Wherever a method is named below, the value is a machine-learned estimate of what it would give, not a calculation or measurement. Some random noise has been added.

Evaluating the segregation energy (dopant energy at the best interface site minus that inside the semiconductor) for the Zn_i defect at the interface of amorphous Ga2O3 on Ge(001) (remark: an idealized interface; a learned potential made the glass) with ML-predicted r2SCAN gives -2.8 eV.
Method: ML-predicted HSE06; property: binding energy (neutral pair relative to its separate neutral parts, positive if bound); structure: Si3N4 with a single Cr interstitial sitting right next to an interstitial O atom; value: 4.7 eV.
With the ML-predicted r2SCAN functional, the interface segregation energy (lowest-energy interface site minus semiconductor bulk site) for an extra Co atom between lattice sites at the interface that Ge(001) forms with ZrN (remark: an idealized interface) works out to -2.5 eV.
The ML-predicted r2SCAN result for the relaxed film-substrate work of separation of the Cu(001)-on-aluminium diboride-type ScB2(10-11) interface carrying 4.8 Mg atoms per square nanometre (remark: not checked against measurements) is about 2.8 J/m².
